ML-DFT (r2SCAN) predicts that amorphous Co62Ta21Hf17 oxide (remark: a learned potential made the glass) has a static relative permittivity εr of 16.3.
ML-r2SCAN+rVV10 with HSE06 band edges gives the Y (0001)/single-layer Sb₂Te₃ contact (remark: this method failed a lab check) an n-type barrier height of -0.13 eV.
ML-DFT (r2SCAN) gives K2Pu2F7 [P4/mmm] (remark: without LO-TO splitting) an ω_max(Γ) of 407 1/cm.
ML-r2SCAN+rVV10 predicts that the Ru (0001)/Mo₂C (110) interface (remark: this method failed a lab check) has a work of interfacial separation per unit area of 4.70 J/m².
ML-DFT (r2SCAN) predicts that Zr₂Ag₃WO₁₀ [P2₁/c] has a shear modulus G of 69 GPa.
ML-r2SCAN with hybrid band edges predicts that an a-AlAcO₃ gate dielectric on GaN (remark: a learned potential made the glass; this method failed a lab check) has a conduction band offset (barrier for electrons) of 1.94 eV.
ML-HSE06+SOC predicts that the junction between CdS and Ga₀.₁₂₅Al₀.₈₇₅N (substrate: ZnO(101̄0)) (remark: this method failed a lab check) has a valence band offset (CdS relative to Al₀.₈₇₅Ga₀.₁₂₅N) of 0.12 eV.
ML-DFT (r2SCAN) gives amorphous Si₀.₇₈Al₀.₂₂O₀.₃₈₉N₁.₀₀₁ (remark: a learned potential made the glass) a static relative permittivity εr of 8.1.
ML-r2SCAN+rVV10 predicts that amorphous Sb₄Te₈₄Se₁₂ (remark: a learned potential made the glass) has a mass density ρm of 5.66 g/cc.
ML-DFT (r2SCAN) predicts that the AlSb (110)/Nb₄N₅ interface has an interfacial energy of 1.15 J/m².
an ML model of a dielectric-dependent hybrid+SOC gives the junction between Ba₀.₅Sr₀.₅Hf₀.₅Sn₀.₅O₃ and LaScO₃ (substrate: SrZrO₃(001)) (remark: this method failed a lab check) a valence band offset (Ba₀.₅Sr₀.₅Hf₀.₅Sn₀.₅O₃ relative to LaScO₃) of -0.59 eV.
ML-r2SCAN+rVV10 with HSE06 band edges predicts that YSF (0001) with a NbB₂ (101̄1) overlayer (remark: this method failed a lab check) has an n-type barrier height of 0.88 eV.